Machine-learning estimates, not calculations

P4/mmm TaRu(101) on Pm-3m YAg(111) by surrogate r2SCAN+rVV10 → work of separation 3 J/m²
AgScSe₂(101̄0) (P3̄m1) with a Ba₂ZnAs₂(110) (Ibam) overlayer by surrogate r2SCAN+rVV10 → work of separation 0.8 J/m²